## SrRa₂O₃ (103) surface (Fddd), from the bulk band edges
ML-DFT-r2SCAN results
ionization potential: 3.18 eV

## VLiK₂Se₄ (010) surface (Fddd), from the bulk band edges
ML-DFT-HSE06 results
ionization potential: 5.70 eV

## Al₂GeS (010) surface (P1̄), from the bulk band edges
ML-DFT-HSE06 results
ionization potential: 5.28 eV

## Mg2HgAs2 (Ibca), (011) surface, from the bulk band edges
ML-DFT-HSE06 results
ionization potential: 4.71 eV